Estimates, from a fitted model

# ML-estimated resistivity [μΩ cm]
Ni2B2MoC = 65
LaP3Pt = 182
Sr2Er(CuO2)4 = 156
intermetallic Ba2MgIr = 137
YAu2 = 13.8
EuAl3Co2 = 69
Ti7SiSn2C4 = 27.7
intermetallic V5Mo4 = 12.0
Sr3O (strontium oxide) = 33.7
intermetallic EuOsMg = 136
SmB2Pd2Ni = 38.4
YbMo6Te8 (ytterbium molybdenum telluride) = 313
Ga2B (gallium boride) = 17.1
SeSb2 = 103
intermetallic Zr1.88Sc0.12Al3 = 47.9
PrPd2As2 = 44.4
Zr3Si2Ge = 43.4
GdNiAs (F-43m) = 130
LaP2Rh2 = 94
Ti4Pt2O (titanium platinum oxide) = 376
Ce3Ge4P10Pd29 = 85
TiAuSb (titanium gold antimonide) = 118
Mo3Si7 (molybdenum silicide) = 26.0
LaOs2P2 (lanthanum osmium phosphide) = 116